Output of a DFT surrogate for real and hypothetical materials (not calculations):

MgCd2Se2S in Cmc21, #36, Al_{Mg} defect, under the most favorable growth conditions for the defect by ML-r2SCAN+rVV10 with HSE06 band edges (remark: further charges may be stable) -> formation energy with Fermi level in mid gap -0.61 eV